Learned estimates of DFT results for possibly hypothetical materials

Task: estimate the ML-r²SCAN+rVV10 with HSE06 band edges result for rhombohedral Bi2Te3 (0001) with a fcc Ag (110) overlayer (remark: this method failed a lab check).
Answer: Schottky barrier height for electrons -0.83 eV

Task: estimate the ML-r2SCAN meta-GGA result for the O impurity in Au at T = 400 K.
Answer: grain-boundary segregation free energy ΔG_seg -0.42 eV

Q: What does ML-r2SCAN meta-GGA give for Pr2Dy2Ga2Cu3Ni3 (#8)?
A: The plasma frequency is 3.06 eV.

Q: What does ML-r²SCAN+rVV10 give for perovskite GdGaO3 (001) on a rhombohedral NaBiO3 (0001) substrate (remark: this method failed a lab check)?
A: The interface separation energy is 0.74 J/m^2.

Task: estimate the ML-PBEsol+SOC result for HgGaTe2 (R-3m).
Answer: room-temperature resistivity 34.8 micro-ohm cm

Task: estimate the ML-HSE06 hybrid DFT result for K2TeO4 (P-1).
Answer: predicted E_gap 4.32 eV

Q: What does ML-r²SCAN+U give for Nd2TiVO6 (#13) (remark: 4f levels left out)?
A: The predicted E_gap is 0.98 eV.

Task: estimate the ML-r2SCAN meta-GGA result for Rh3In2Ga (Cmmm).
Answer: rigidity modulus 66 GPa

Q: What does ML-HSE06 hybrid DFT give for the (10-2) surface of TiS3 (P21/m) (from the bulk band edges)?
A: The ionization potential is 5.67 eV.

Task: estimate the ML-HSE06 hybrid DFT result for a-As9In15S51Sb25 (remark: a learned potential made the glass).
Answer: predicted gap without tail states 1.94 eV

Task: estimate the ML-r2SCAN meta-GGA result for Sr7La6Zn6Cr16Pt3 (#25).
Answer: E_f -0.13 eV per atom

Task: estimate the ML-r²SCAN+U result for Ga2Mo3O12 (R-3).
Answer: E_f -2.00 eV per atom

Task: estimate the ML-r2SCAN meta-GGA result for Ba2AuAl (#38).
Answer: predicted E_gap 0.00 eV

Task: estimate the ML-r²SCAN+rVV10 and HSE06 result for SrMn2Sb2 (I4/mmm).
Answer: total (electronic + ionic) dielectric constant 22.5

Q: What does ML-r2SCAN meta-GGA give for a Ce3IrO8(102) slab (#123)?
A: The ionization potential is 5.19 eV.

Task: estimate the ML-HSE06+SOC result for In0.75Al0.25P0.9375Sb0.0625/In0.6875Al0.3125As0.625P0.375 on GaSb(001) (remark: this method failed a lab check).
Answer: valence band lineup (In0.75Al0.25P0.9375Sb0.0625 measured from In0.6875Al0.3125As0.625P0.375) -0.02 eV

Q: What does ML-HSE06 on a learned potential's paths give for interstitial F (F_{i}) diffusion in beryllium fluoride (BeF2) (#136) (ion charge: -1, path: the easiest)?
A: The migration energy ΔEm is 0.16 eV.

Q: What does ML-r²SCAN+rVV10 give for amorphous In56Sn35Ga9 oxide (remark: a learned potential made the glass)?
A: The E is 116 GPa.

Q: What does ML-r²SCAN on a learned potential's paths give for Mn diffusion via vacancies in Mn2PtTe (#139) (path: the easiest)?
A: The migration energy ΔEm is 0.80 eV.

Task: estimate the ML-HSE06 hybrid DFT result for TlCoPaS3 (Cmcm).
Answer: predicted E_gap 1.28 eV

Q: What does ML-HSE06 hybrid DFT give for a Sr4MnTaO8(201) slab (#65) (from the bulk band edges)?
A: The ionization potential is 4.22 eV.

Task: estimate the ML-r²SCAN+U result for a Ba3Fe2HfO8(02-21) slab (#164).
Answer: E_surf 0.96 J/m^2

Q: What does ML-r2SCAN meta-GGA give for a HfSc2O6(111) slab (#15)?
A: The ionization potential is 6.36 eV.

Q: What does ML-HSE06+D3 give for NaTlAg2Te2 (#164)?
A: The predicted E_gap is 1.03 eV.